Surrogate-model predictions

| Compound | Method | Work of separation [J/m2] |
|---|---|---|
| orthorhombic V2B3(010) with a cubic AuZn(110) overlayer | ML-predicted r2SCAN+rVV10 | 3.27 |
| cubic BaF2(111) with a hexagonal LaSeF(10-12) overlayer | ML-predicted r2SCAN+rVV10 | 0.78 |